These calculated values have been blurred a little, so none is exact.

Checked the approximate PBE0 ε(+2/+1) − Ev for the gallium-vacancy pair (Ga_Zr–V_O) in monoclinic ZrO2 (P2_1/c, monoclinic) and got 0.98 eV.
System: the nitrogen-sulfur pair (N_C–S_C) in 4H-SiC (remark: at or just beyond a band edge in HSE06); functional: approximate DFT-r2SCAN; ε(0/−1) − Ev: 3.1 eV.
For the magnesium-magnesium pair (Mg_Si–Mg_Si) in quartz (SiO2) (P3_221, trigonal) (remark: Mg_Si–Mg_Si(-3) may not be converged; Mg_Si–Mg_Si(-4) may not be converged; Mg_Si–Mg_Si can rearrange into a lower defect), the ε(−3/−4) − Ev at the approximate DFT-HSE06 level of theory is about 5.6 eV.
We report the approximate DFT-HSE06 ε(+2/+1) − Ev for the manganese-beryllium pair (Mn_Ga–Be_i) in wurtzite GaN (P6_3mc, hexagonal) as about 0.22 eV.
Entry for the magnesium-nitrogen pair (Mg_Al–N_O) in rhombohedral perovskite LaAlO3: approximate DFT-HSE06 ε(+4/+3) − Ev = about 0.20 eV.
With approximate DFT-r2SCAN, the ε(+1/−1) − Ev for the vacancy-hydrogen pair (V_O–H_i) in alpha-Al2O3 (remark: the atom fills the vacancy) is about 6.51 eV.
Within approximate PBE0, the ε(0/−2) − Ev for the aluminum-hydrogen pair (Al_Hf–H_i) in ordered Hf0.5Zr0.5O2 (Pc, monoclinic, ordered mixed crystal) comes to about 4.78 eV.
Applied to the cadmium-zinc pair (Cd_Ga–Zn_Ga) in zinc-blende GaP, approximate DFT-HSE06 gives the ε(−1/−2) − Ev as about 0.36 eV.
With approximate DFT-HSE06, the ε(+2/0) − Ev for Sn on Ga's site next to interstitial H in wurtzite GaN (P63mc) is 1.40 eV.
Q: What is the approximate PBE0 ε(0/−1) − Ev for Ca on Hf's site next to Sc on Hf's site in monoclinic HfO2 (P21/c) (remark: the host may rearrange around Ca_Hf–Sc_Hf(0); the host may rearrange around Ca_Hf–Sc_Hf(-1))? A: about 1.22 eV.
What does approximate DFT-r2SCAN give for the ε(+1/0) − Ev of the magnesium-oxygen pair (Mg_Si–O_C) in 4H-SiC? -0.20 eV.
With approximate PBE0, the ε(+1/0) − Ev for the carbon-chlorine pair (C_O–Cl_O) in alpha-Al2O3 (R-3c, rhombohedral) is about 4.1 eV.
Density functional theory with approximate DFT-r2SCAN puts the ε(−2/−3) − Ev for the carbon-lanthanum pair (C_O–La_Hf) in monoclinic HfO2 at 3.3 eV.
